Neither calculated nor measured, every value below is a machine-learned model's estimate of what the named method would find. Some random noise has been added.

In ML-estimated r2SCAN meta-GGA, the segregation energy (minimum dopant energy over interface sites minus its energy within the semiconductor) associated with tin occupying one Si site at the buried interface of W-covered SiGe (110) (remark: an idealized interface) is 0.2 eV.
Estimated interfacial work of separation (both surfaces relaxed, impurity retained by the one that binds it more strongly) for Cu (001) in contact with baddeleyite-structured ZrO2 (-111) across an interface containing oxygen at 0.36 monolayer coverage (remark: not checked against measurements) (ML-estimated r2SCAN meta-GGA): 1.0 J m-2.
In the case of the Cu_i defect at the interface of SiGe (100) with an overlayer of ErAs (remark: an idealized interface), the bulk-to-interface transfer energy (dopant energy at the best interface site minus that in the semiconductor) from ML-estimated r2SCAN meta-GGA is -2.3 eV.
The ML-estimated HSE06 hybrid DFT number for the binding energy (positive if they attract) (between neutral defects) of the Be_{Si}–Zn_{Si} pair in 4H-CSi (P6₃mc, no. 186) is about 0.4 eV.
The value we adopt for the ML-estimated r2SCAN meta-GGA segregation energy per atom (most stable interface position minus a position inside the semiconductor) of an extra nickel atom between lattice sites at the buried interface of Er5Si3 (Mn5Si3 type)-covered Si (100) (remark: an idealized interface) is -1.61 eV.
With ML-estimated r2SCAN+rVV10, the work of separation after relaxation for the In (101)/Al-terminated Ti2AlN (0001) junction incorporating 1.29 ML of oxygen (remark: this method has passed no lab check, and failed one on pairs that react) is 0.4 J m-2.
For the Ag (111)-on-Si2N2O (010) interface carrying hydrogen at a coverage of 0.83 ML (remark: this method failed its lab check), the work of separation (relaxed, with the impurity staying on whichever surface gives the lower energy) at the ML-estimated r2SCAN+rVV10 level of theory is about 0.4 J m-2.
For the separation energy per unit area (after relaxation, impurity kept on the side that minimizes the energy) for CaF2 (111) covered first with 0.88 ML of boron and then with Nb (110) (remark: this method failed a lab check: a work of adhesion's change between two substrates), the ML-estimated r2SCAN+rVV10 value is 0.5 J m-2.
What does ML-estimated HSE06 hybrid DFT give for the pair binding energy for neutral pair from neutral constituents (positive if bound) of Mo at an interstitial site paired with a Sr substitutional on Ca in fluorite calcium difluoride? 0.82 eV.
As for Nb (110) bonded to Ti-terminated Ti5Si3 (0001) with manganese at an areal density of 3.5 nm^-2 in between (remark: not checked against measurements), the relaxed work of adhesion with ML-estimated r2SCAN meta-GGA comes out at 3.3 J m-2.
Going by ML-estimated HSE06 hybrid DFT, the binding energy of the complex (neutral defects, positive means attraction) for Nb on W's site next to Ru on W's site in 2H-WS2 (P63/mmc) should be 0.6 eV.
If you need the interfacial segregation energy (energy at the preferred interface site, taking the semiconductor interior as zero) for one molybdenum atom in an interstitial position at the Rh2Si/SiGe (100) interface (remark: an idealized interface), ML-estimated r2SCAN meta-GGA gives -2.20 eV.
With exchange and correlation described by ML-estimated HSE06 hybrid DFT, the total association energy (energy released when the vacancy and all dopants come together, all species neutral) for a single S3BiV defect in diamond-cubic Ge (Fd-3m) is 8.0 eV.
ML-estimated r2SCAN+rVV10 relaxed work of separation (cost per unit area of detaching the film, with the impurity on the more favourable face) for W (110) on Al2SiO5 (001) with silicon at a dose of 8.2e14 cm^-2 trapped beneath the film (remark: this method failed a lab check: a work of adhesion's change between two substrates): 1.35 J m-2.
The ML-estimated HSE06 hybrid DFT number for the association energy (positive = bound) for neutral defects of a nearest-neighbor C_Si–Li_Si pair in silicon-I is about 1.2 eV.
For Mo (110)/Nb2O5 (111) with 11.9 atoms of carbon per square nanometre between film and substrate (remark: this method failed a lab check: a work of adhesion's change between two substrates), ML-estimated r2SCAN+rVV10 gives the relaxed work of adhesion as 0.9 J m-2.
The ML-estimated r2SCAN+rVV10 functional places the work of separation for Cu2O (111) covered first with a sheet density of 4.3e14 hydrogen atoms per cm² and then with CuAu (101) (remark: this method failed a lab check: a work of adhesion's change between two substrates) at about 1.5 J m-2.
The entry for As on O's site next to Ti on Zr's site in monoclinic ZrO2 (P21/c) records the ML-estimated HSE06 hybrid DFT binding energy of the complex (> 0 is attractive) for neutral defects as about -0.01 eV.
